Properties predicted by machine learning for real and hypothetical materials (not calculations):

Task: estimate the ML model of a learned potential result for amorphous Sb36Ga16As13Se35.
Answer: ρ_mass 5.37 g cm⁻³

Task: estimate the ML model of a learned potential result for a-Al19.1Si12.7La5.6O62.5.
Answer: ρ_mass 3.27 g cm⁻³

Q: What does an ML model of a learned potential give for a-Ge–Al–O–N (19.9 at.% Ge, 19.9 at.% Al, 40.9 at.% O and 19.2 at.% N)?
A: The ρ_mass is 3.56 g cm⁻³.

Task: estimate the ML model of a learned potential result for amorphous Si72La28 oxide.
Answer: ρ_mass 3.43 g cm⁻³

Q: What does an ML model of a learned potential give for a-AsSbTeSe (atomic ratio As:Sb:Te:Se = 9:25:38:28)?
A: The ρ_mass is 5.50 g cm⁻³.

Q: What does an ML model of a learned potential give for amorphous Ge90Mg10 oxynitride with 26% N?
A: The ρ_mass is 3.72 g cm⁻³.

Q: What does an ML model of a learned potential give for a-GeSiSeS (atomic ratio Ge:Si:Se:S = 9:4:46:41)?
A: The ρ_mass is 3.06 g cm⁻³.

Task: estimate the ML model of a learned potential result for amorphous As58Mg42 oxynitride with 39% N.
Answer: ρ_mass 3.77 g cm⁻³

Q: What does an ML model of a learned potential give for amorphous As70Te25Se5?
A: The ρ_mass is 4.97 g cm⁻³.

Q: What does an ML model of a learned potential give for a-GeSiTeS (atomic ratio Ge:Si:Te:S = 13:18:8:61)?
A: The ρ_mass is 2.26 g cm⁻³.

Task: estimate the ML model of a learned potential result for amorphous Mg45Si41Ta14 oxide.
Answer: ρ_mass 3.62 g cm⁻³

Q: What does an ML model of a learned potential give for amorphous Ge61Sr25Al14 oxide?
A: The ρ_mass is 3.73 g cm⁻³.

Task: estimate the ML model of a learned potential result for a-Si27.3Mg9.1O63.6.
Answer: ρ_mass 2.34 g cm⁻³

Q: What does an ML model of a learned potential give for a-AsS (atomic ratio As:S = 68:32)?
A: The ρ_mass is 3.72 g cm⁻³.

Task: estimate the ML model of a learned potential result for amorphous Si71La29 oxynitride with 20% N.
Answer: ρ_mass 3.79 g cm⁻³

Task: estimate the ML model of a learned potential result for a-Ge22.8Pb15.8O61.4.
Answer: ρ_mass 4.55 g cm⁻³